# Approximate values from a learned model for possibly hypothetical materials

With ML-r²SCAN+rVV10, we obtain for Sb(0001) on a CaWO4(112) substrate (remark: this method failed a lab check) a work of separation of 0.31 J/m².

Calculations on Ru(0001) on a Ta-terminated Ta2N(0001) substrate with ML-r²SCAN+rVV10 (remark: this method failed a lab check) yield a work of separation of 6.31 J/m².

Calculations on Re(0001) on HfO2(−111) (baddeleyite structure) with ML-r²SCAN+rVV10 (remark: this method failed a lab check) yield a work of separation of 1.59 J/m².

Calculations on Na(110) on a NbN(001) substrate with ML-r²SCAN+rVV10 (remark: this method failed a lab check) yield a work of separation of 0.81 J/m².

Calculations on Rh(111) on TaN(110) (rock salt structure) with ML-r²SCAN+rVV10 (remark: this method failed a lab check) yield a work of separation of 4.85 J/m².

Calculations on RuAl(110) on a Nb-terminated NbB2(0001) substrate with ML-r²SCAN+rVV10 (remark: this method failed a lab check) yield a work of separation of 5.24 J/m².

With ML-r²SCAN+rVV10, we obtain for Pt(001) on a PbF2(111) substrate (remark: this method failed a lab check) a work of separation of 0.84 J/m².

With ML-r²SCAN+rVV10, we obtain for Ir(001) on BAs(110) (zinc blende structure) (remark: this method failed a lab check) a work of separation of 3.52 J/m².

Calculations on TiAl(101) on a RuO2(110) substrate with ML-r²SCAN+rVV10 (remark: this method failed a lab check) yield a work of separation of 4.76 J/m².

With ML-r²SCAN+rVV10, we obtain for Sr(001) on a NaTaO3(010) substrate (remark: this method failed a lab check) a work of separation of 1.04 J/m².

Calculations on TiN(001) on a LiYF4(101) substrate with ML-r²SCAN+rVV10 (remark: this method failed a lab check) yield a work of separation of 0.71 J/m².

Calculations on Pb(111) on an AlF3(10−10) substrate with ML-r²SCAN+rVV10 (remark: this method failed a lab check) yield a work of separation of 0.19 J/m².

Calculations on Pb(111) on a Ru-terminated RuSi(111) substrate with ML-r²SCAN+rVV10 (remark: this method failed a lab check) yield a work of separation of 1.70 J/m².

Calculations on Cr(110) on a Sn-terminated SrSnO3(010) substrate with ML-r²SCAN+rVV10 (remark: this method failed a lab check) yield a work of separation of 3.05 J/m².

Calculations on Al(111) on NaF(110) (rock salt structure) with ML-r²SCAN+rVV10 (remark: this method failed a lab check) yield a work of separation of 0.61 J/m².

With ML-r²SCAN+rVV10, we obtain for Au(111) on TaB(111) (CrB structure) (remark: this method failed a lab check) a work of separation of 3.01 J/m².